Estimates, from a fitted model

Columns: ML-estimated band gap [eV]; ML-estimated total thermal conductivity [W/(cm K)]; ML-estimated formation enthalpy [eV atom⁻¹]; ML-estimated linear coefficient of thermal expansion [ppm/K]
SnH5CCl2.1Br0.9N2: 3.1 0.010 -0.47 29
GaAs0.88Sb0.12: 1.1 0.13 -0.38 6.2
P0.03As0.97SeI: 1.8 0.010 -0.14 27
europium thioaluminate: 3.0 0.019 -1.76 11
copper nickel oxide (Cu1.7Ni0.3O) (No. 224): 2.3 0.044 -0.68 1.6
FePb2O5: 1.4 0.023 -1.23 9
Br2O6S: 3.5 0.021 -0.39 40
As0.3P0.7: 0.18 0.14 -0.03 9
Tb0.08Bi0.92SeBr: 1.4 0.0059 -0.63 21
LaTa0.5Nb1.5NaO7 (No. 142): 3.6 0.012 -3.10 12
strontium neodymium gallium oxide (SrNd2Ga2O7): 4.6 0.029 -3.09 10
Ga0.26In0.74As0.9Sb0.1: 0.47 0.056 -0.29 5.7
potassium sodium tin arsenide (K4.95Na0.05SnAs3) (No. 14): 0.9 0.008 -0.57 29
Ag3Te2Au0.5Cu0.5: 0.52 0.0028 -0.11 18
Cu2Hg0.2Zn0.8GeSe4: 1.1 0.019 -0.42 9
Ge0.15Pb0.85Se: 0.26 0.009 -0.46 19
MoS1.92Se0.08: 1.8 0.53 -0.97 8
Br6Cl3Cs3Gd2: 4.9 0.0061 -2.30 29
RbLu0.7Y0.3S2: 3.9 0.022 -2.11 15
Al3GaSb4: 1.3 0.16 -0.25 5.1
K2Mg0.3Cd0.7SnS4: 2.8 0.009 -1.09 23
potassium magnesium telluride (K2Mg2Te3): 2.9 0.013 -1.18 23
Hg1.92Be0.08GeSiP4: 1.5 0.027 -0.12 6.3
WS0.92Se1.08 (No. 194): 1.8 0.40 -0.76 7.8
Tb2S0.15O2.85: 4.5 0.043 -3.86 9
Cd4KSe18Tb9: 1.9 0.016 -1.73 9
Li2SnBr3Cl3: 3.1 0.009 -1.41 34
strontium magnesium hydride (Sr0.04Mg0.96H2): 4.6 0.069 -0.26 13
Rb2AgLuBr6: 4.1 0.0044 -1.81 28
HgAg2F0.05P1.95S6: 2.3 0.0044 -0.30 16
Sr1.95Ca0.05NiWO6: 3.2 0.029 -2.62 11
CsNb3(TeO6)2: 3.5 0.013 -2.25 10